A fitted model's guesses (not calculations).

TiMoP (Pnma, no. 62) / ML-DFT (r2SCAN) / elastic constant (C11) 360 GPa
Sc6C2O (C2/m) / ML-DFT (r2SCAN) / lowest plasma frequency 1.34 eV
Y5Pb3 (P6_3/mcm, no. 193) / ML-DFT (LDA) / states at Fermi level 0.591 per eV per atom
BiIrSn4 (I4/mcm, no. 140) / ML-DFT (r2SCAN) / resistivity times mean free path along best axis 29.2 ×10⁻¹⁶ Ω m²